Machine-learning estimates, not calculations

wurtzite ZnO (P63mc), Ga on Zn's site next to Mo on Zn's site by ML-predicted HSE => association energy (energy cost of separating the pair) for neutral pair from neutral constituents -0.26 eV
tetragonal rutile tin(IV) oxide, Ge_Sn-Sb_Sn pair by surrogate HSE => association energy (energy cost of separating the pair) for (Ge_Sn–Sb_Sn)⁺ formed from Ge_Sn⁰ + Sb_Sn⁺ 0.02 eV
gallium monoarsenide, Cl_As-Ga_As pair by ML-predicted HSE => association energy (energy cost of separating the pair) for neutral pair from neutral constituents 2.09 eV
elemental silicon, Mo_Si-Pt_Si pair by surrogate HSE (remark: shallow levels aren't counted) => (2+/+) defect level above the top of the valence band 0.22 eV
HfO2 (Pca21), Na on Hf's site next to W on Hf's site by ML-predicted HSE => association energy (energy cost of separating the pair) for (Na_Hf–W_Hf)²⁺ formed from Na_Hf⁰ + W_Hf²⁺ 0.44 eV
cubic yttrium sesquioxide, Cl_O-Ta_Y pair by ML-estimated HSE (remark: shallow levels aren't counted) => (-/2-) defect level above the top of the valence band 5.51 eV
4H-carborundum, Mg_C-Te_Si pair by estimated HSE (remark: shallow levels aren't counted) => (2+/+) defect level above the top of the valence band 0.7 eV
alpha-aluminum(III) oxide (R-3c), Na_Al-Y_Al pair by ML-predicted HSE => association energy (energy cost of separating the pair) for Fermi energy at mid-gap 0.17 eV
alpha-beryllium monoxide, As_O-V_Be pair by ML-predicted HSE (remark: shallow levels aren't counted) => (4+/3+) defect level below the bottom of the conduction band 9.16 eV
m-zirconium(IV) oxide, Fᵢ-Kᵢ pair by surrogate HSE (remark: shallow levels aren't counted) => (+/0) defect level above the top of the valence band 1.07 eV
wurtzite GaN (P63mc), Ta on Ga's site next to Zn on Ga's site by surrogate HSE => association energy (energy cost of separating the pair) for Fermi energy at the valence band edge 0.74 eV
aluminium, vacancy-mediated Cu diffusion on the Al sublattice by ML-predicted r²SCAN => migration barrier 0.77 eV
cubic CeO2, As on Ce's site next to Mn on Ce's site by ML-estimated HSE => association energy (energy cost of separating the pair) for (As_Ce–Mn_Ce)³⁺ formed from As_Ce⁺ + Mn_Ce²⁺ 0.46 eV
A-lanthanum sesquioxide, C_La-C_O pair by ML-estimated HSE => association energy (energy cost of separating the pair) for (C_La–C_O)³⁺ formed from C_La⁺ + C_O²⁺ 3.33 eV
zircon-type ZrSiO₄, Hf_Zr-Li_Si pair by ML-HSE (remark: shallow levels aren't counted) => (0/-) defect level above the top of the valence band 1.56 eV
hafnium zirconate (Pc), Sr_Hf-Coᵢ pair, ordered alloy by ML-predicted HSE => association energy (energy cost of separating the pair) for (Sr_Hf–Coᵢ)⁻ formed from Sr_Hf²⁻ + Coᵢ⁺ 0.63 eV
strontium titanium trioxide (I4/mcm), Asᵢ diffusion, tetragonal, +3 charge state by ML-predicted r²SCAN => migration barrier 1.13 eV
beta-trisilicon tetranitride, C_Si-Sr_Si pair by ML-estimated HSE (remark: shallow levels aren't counted) => (+/0) defect level above the top of the valence band 0.74 eV
2H-MoS2 (P63/mmc), C on Mo's site next to interstitial F by estimated HSE => association energy (energy cost of separating the pair) for Fermi energy at the valence band edge 0.67 eV
diindium trioxide (Ia-3), Hᵢ diffusion, bixbyite, +1 charge state by surrogate r²SCAN => migration barrier 0.84 eV
indium gallium zinc oxide (P2/m), Heᵢ diffusion, ordered crystalline, +2 charge state by ML-r²SCAN => migration barrier 1.31 eV
nickel monosilicide (Pnma), vacancy-mediated Ca diffusion on the Ni sublattice, orthorhombic by estimated r²SCAN => migration barrier 2.53 eV
diamond-cubic Ge (Fd-3m), As on Ge's site next to Zr on Ge's site by ML-estimated HSE => association energy (energy cost of separating the pair) for (As_Ge–Zr_Ge)⁺ formed from As_Ge⁺ + Zr_Ge⁰ 0.33 eV
yttrium(III) fluoride (Pnma), Hfᵢ diffusion, orthorhombic, +4 charge state by estimated r²SCAN => migration barrier 2.25 eV